Machine-learning estimates, not calculations

Calculations on I4/mmm Gd2BiO2 (101) grown on P6_3mc AlN (11-20) with ML-r2SCAN+rVV10 (remark: this method failed a lab check: work of separation) yield a work per unit area to separate the interface into two free surfaces of 1.68 J m-2.

Calculations on R-3m Y2C(10-14) on P63/mmc Nb2AlC(0001) with ML-r2SCAN+rVV10 yield a work per unit area to separate the interface into two free surfaces of 2.95 J m-2.

With ML-r2SCAN+rVV10, we obtain for F-43m ZnS (100) grown on Pm-3m TlCl (100) a work per unit area to separate the interface into two free surfaces of 0.41 J m-2.

Calculations on Fm-3m GeTe (110) grown on R-3m KNdS2 (10-14) with ML-r2SCAN+rVV10 yield a work per unit area to separate the interface into two free surfaces of 0.45 J m-2.

Calculations on Au(111) on TaC(001) (rock salt structure) with ML-r2SCAN+rVV10 (remark: this method has passed no lab check, and failed one on pairs that react) yield a reversible work per unit area to separate the interface into two free surfaces of 1.83 J m-2.

With ML-r2SCAN+rVV10, we obtain for Im-3m Ta (110) grown on I4/mmm Sr4P2O (101) (remark: this method failed a lab check: work of separation) a work per unit area to separate the interface into two free surfaces of 1.8 J m-2.

With ML-r2SCAN+rVV10, we obtain for Pm-3m HoTl (100) grown on P6_3/mmc ZrNi3 (0001) a work per unit area to separate the interface into two free surfaces of 3.33 J m-2.

Calculations on Fm-3m HfN (100) grown on Fd-3m Pd13Te3 (100) with ML-r2SCAN+rVV10 yield a work per unit area to separate the interface into two free surfaces of 3.21 J m-2.

Calculations on P6_3/mmc Cd (0001) grown on Fm-3m Li2Se (111) with ML-r2SCAN+rVV10 (remark: this method failed a lab check: work of separation) yield a work per unit area to separate the interface into two free surfaces of 0.4 J m-2.

Calculations on P6_3/mcm Hf5Si3 (10-10) grown on Fd-3m LaPt2 (110) with ML-r2SCAN+rVV10 yield a work per unit area to separate the interface into two free surfaces of 4.29 J m-2.

Calculations on Pm-3m PrB6 (111) grown on Fm-3m Au (111) with ML-r2SCAN+rVV10 yield a work per unit area to separate the interface into two free surfaces of 1.88 J m-2.

With ML-r2SCAN+rVV10, we obtain for Pnnm CrB4 (100) grown on P2_1/c Co2Al9 (001) a work per unit area to separate the interface into two free surfaces of 4.68 J m-2.

With ML-r2SCAN+rVV10, we obtain for P6_3/mmc Nb2AlC (0001) grown on P6_3/mmc CuS (0001) a work per unit area to separate the interface into two free surfaces of 4.83 J m-2.

With ML-r2SCAN+rVV10, we obtain for Im-3m Cs (110) grown on R-3m Bi (0001) a work per unit area to separate the interface into two free surfaces of 0.55 J m-2.

With ML-r2SCAN+rVV10, we obtain for P4/mmm MnGa (001) grown on P6_3/mmc NiAs (10-10) a work per unit area to separate the interface into two free surfaces of 2.78 J m-2.

Calculations on Fm-3m Pb (111) grown on R-3m KBiS2 (11-20) with ML-r2SCAN+rVV10 (remark: this method failed a lab check: work of separation) yield a work per unit area to separate the interface into two free surfaces of 0.54 J m-2.

With ML-r2SCAN+rVV10, we obtain for Fm-3m Co2MnSi (110) grown on P4/mmm TaRu (110) a work per unit area to separate the interface into two free surfaces of 4.53 J m-2.

Calculations on Cmcm YSi (010) grown on P-6m2 WC (10-10) with ML-r2SCAN+rVV10 yield a work per unit area to separate the interface into two free surfaces of 2.95 J m-2.

With ML-r2SCAN+rVV10, we obtain for a film of Hf (0001) on HfGeO4 (001) (remark: this method failed a lab check: a work of adhesion's change between two substrates) a reversible work per unit area to separate the interface into two free surfaces of 3.58 J m-2.

With ML-r2SCAN+rVV10, we obtain for Pm-3m LaZn (111) grown on R-3c NdAlO3 (0001) (remark: this method failed a lab check: work of separation) a work per unit area to separate the interface into two free surfaces of 1.69 J m-2.

With ML-r2SCAN+rVV10, we obtain for Fm-3m ZrC (100) grown on Immm Rb2PtS2 (001) (remark: this method failed a lab check: work of separation) a work per unit area to separate the interface into two free surfaces of 0.38 J m-2.

Calculations on P-6m2 WC (10-10) grown on I-42m Cu2CdSiTe4 (001) with ML-r2SCAN+rVV10 (remark: this method failed a lab check: work of separation) yield a work per unit area to separate the interface into two free surfaces of 1.04 J m-2.

With ML-r2SCAN+rVV10, we obtain for I4/mcm Ta2B (001) grown on P-62m TaN (11-20) a work per unit area to separate the interface into two free surfaces of 4.94 J m-2.

Calculations on Cmcm YGe (010) grown on Ccce AuSn4 (010) with ML-r2SCAN+rVV10 yield a work per unit area to separate the interface into two free surfaces of 1.61 J m-2.